Estimated by a model fitted to DFT

[estimated r2SCAN+rVV10] I4_1md TaAs(101) on a Fm-3m Rh(100) substrate: work of separation = 4.77 J/m²
[estimated r2SCAN+rVV10] P2_1/c Ba2TiO4(010) on a 4H SiC(0001)B substrate: work of separation = 1.86 J/m²
[estimated r2SCAN+rVV10] Pm-3m MgAu(100) on a Fm-3m Li3Sb(111) substrate (remark: this method failed a lab check: work of separation): work of separation = 1.27 J/m²
[estimated r2SCAN+rVV10] I4/mcm W2B(101) on a P4_2/nmc HfO2(001) substrate (remark: this method failed a lab check: work of separation): work of separation = 2.45 J/m²
[estimated r2SCAN+rVV10] P4_2/mnm IrO2(110) on a Pm-3m YMg(110) substrate: work of separation = 5.35 J/m²
[estimated r2SCAN+rVV10] Im-3m Ta(110) on a Pm-3m TbZn(111) substrate: work of separation = 3.16 J/m²
[estimated r2SCAN+rVV10] Pm-3m MgPd(110) on an I4/m Ga2Te5(100) substrate (remark: this method failed a lab check: work of separation): work of separation = 1.2 J/m²
[estimated r2SCAN+rVV10] Pm-3m Fe4N(111) on a P-3m1 CaMg2Sb2(0001) substrate (remark: this method failed a lab check: work of separation): work of separation = 1.72 J/m²
[estimated r2SCAN+rVV10] Cmcm HfGe2(010) on a P6_3/mmc Nb2AlC(0001) substrate: work of separation = 4.56 J/m²
[estimated r2SCAN+rVV10] Fm-3m Ir(111) on a Pm-3m NbRh3(111) substrate: work of separation = 5.82 J/m²
[estimated r2SCAN+rVV10] P4_132 Nb3Al2C(100) on a Pm-3m ScAl3(111) substrate: work of separation = 3.15 J/m²
[estimated r2SCAN+rVV10] Cmc21 WP2(021) on P6222 NbSi2(10-10): work of separation = 2.78 J/m²
[estimated r2SCAN+rVV10] P-6m2 MoP(0001) on P6/mmm YCu5(10-10): work of separation = 3.48 J/m²
[estimated r2SCAN+rVV10] CuZn(110) on MgGa2O4(001) (spinel structure) (remark: this method failed a lab check: a work of adhesion's change between two substrates): work of separation = 0.65 J/m²
[estimated r2SCAN+rVV10] I4/mcm Mo5Ge3(100) on a P4/nmm ZrSiS(001) substrate: work of separation = 1.26 J/m²
[estimated r2SCAN+rVV10] P42/mnm IrO2(100) on Pnnm CuSe2(101): work of separation = 1.19 J/m²